Surrogate-model predictions

Co2FeAl(100) on Rb2S(111) | ML-estimated r2SCAN+rVV10 (remark: this method failed a lab check: work of separation) | work per unit area to separate the interface into two free surfaces 0.25 J/m2
Ti3Al(0001) on PaAs(100) | ML-estimated r2SCAN+rVV10 | work per unit area to separate the interface into two free surfaces 2.88 J/m2